Estimated by a model fitted to DFT

[ML-estimated r²SCAN+rVV10] IrGe(101)/Ti5Si3(10-11) junction: work of separation = 4.21 J/m²
[ML-estimated r²SCAN+rVV10] Re(0001)/Pd3S(111) junction: work of separation = 3.63 J/m²
[ML-estimated r²SCAN+rVV10] Fm-3m Ni(100) on P-3m1 Pd3P2S8(0001) (remark: this method failed a lab check: work of separation): work of separation = 1.24 J/m²
[ML-estimated r²SCAN+rVV10] AgMg(110)/LaAlO3(11−20) (remark: this method failed a lab check: a work of adhesion's change between two substrates): work of separation = 1.3 J/m²
[ML-estimated r²SCAN+rVV10] Sn(100) on MgF2(100) (rutile structure) (remark: this method failed a lab check: a work of adhesion's change between two substrates): work of separation = 0.27 J/m²
[ML-estimated r²SCAN+rVV10] HfTe5(010)/Ta(110) junction: work of separation = 1.97 J/m²
[ML-estimated r²SCAN+rVV10] Co2MnSn(100)/Co2B(110) junction: work of separation = 4.58 J/m²
[ML-estimated r²SCAN+rVV10] NaYS2(0001)/AgScSe2(0001) junction: work of separation = 1.41 J/m²
[ML-estimated r²SCAN+rVV10] TaN(10-10) [P-6m2]/CuAlTe2(110) junction (remark: this method failed a lab check: work of separation): work of separation = 0.68 J/m²
[ML-estimated r²SCAN+rVV10] Co2B(101)/BaMg2Bi2(10-11) junction (remark: this method failed a lab check: work of separation): work of separation = 1.48 J/m²
[ML-estimated r²SCAN+rVV10] I-42d MgGeAs2(001) on I-4 ZnIn2Te4(100): work of separation = 1.23 J/m²
[ML-estimated r²SCAN+rVV10] LaZn(110)/SrSiO3(11-1) junction (remark: this method failed a lab check: work of separation): work of separation = 1.07 J/m²
[ML-estimated r²SCAN+rVV10] PtO2(010)/ZnSiAs2(110) junction: work of separation = 2.12 J/m²
[ML-estimated r²SCAN+rVV10] CoGa(111)/α-W(110) junction: work of separation = 4.95 J/m²
[ML-estimated r²SCAN+rVV10] Ta(110)/B2O3(01−11) (remark: this method failed a lab check: a work of adhesion's change between two substrates): work of separation = 1.01 J/m²
[ML-estimated r²SCAN+rVV10] TaRu(101)/Ta2C(01-11) junction: work of separation = 4.25 J/m²
[ML-estimated r²SCAN+rVV10] LiTl(110)/ScF3(100) junction (remark: this method failed a lab check: work of separation): work of separation = 0.82 J/m²
[ML-estimated r²SCAN+rVV10] Ti2N(110)/Ge(111) junction (remark: this method failed a lab check: work of separation): work of separation = 3.59 J/m²
[ML-estimated r²SCAN+rVV10] β-MoTe2(001)/PtSn(10-10) junction: work of separation = 0.56 J/m²
[ML-estimated r²SCAN+rVV10] Co2FeAl(100)/Ru(10-10) junction: work of separation = 4.98 J/m²
[ML-estimated r²SCAN+rVV10] Ti(0001)/RuO2(110) (remark: this method has passed no lab check, and failed one on pairs that react): work of separation = 7.17 J/m²
[ML-estimated r²SCAN+rVV10] I4/mcm Cr5B3(101) on P4/nmm ZrS(001): work of separation = 2.26 J/m²
[ML-estimated r²SCAN+rVV10] Mn2Au(001)/YCrO3(100) junction (remark: this method failed a lab check: work of separation): work of separation = 2.07 J/m²
[ML-estimated r²SCAN+rVV10] LaSb(100)/SiC2N4(100) junction (remark: this method failed a lab check: work of separation): work of separation = 0.92 J/m²
[ML-estimated r²SCAN+rVV10] Pt3Ge2(001)/SrTa2O6(101) junction (remark: this method failed a lab check: work of separation): work of separation = 0.99 J/m²
[ML-estimated r²SCAN+rVV10] Ta2AlC(0001)/La2BiO2(101) junction: work of separation = 2.31 J/m²
[ML-estimated r²SCAN+rVV10] Pm-3m LaPd3(100) on Pm-3m SrMg(100): work of separation = 3.19 J/m²
[ML-estimated r²SCAN+rVV10] ilmenite-type CaSnO3(10-14)/Li2S(110) junction: work of separation = 1.34 J/m²
[ML-estimated r²SCAN+rVV10] SiSe2(010)/Sr3As4(110) junction: work of separation = 0.39 J/m²
[ML-estimated r²SCAN+rVV10] Mg(10-10)/NbSb2(10-1) junction: work of separation = 1.19 J/m²
[ML-estimated r²SCAN+rVV10] YIr2(110)/PtCoO2(0001) junction: work of separation = 5.25 J/m²
[ML-estimated r²SCAN+rVV10] Ni2Ge(100)/Cd(10-10) junction: work of separation = 1.98 J/m²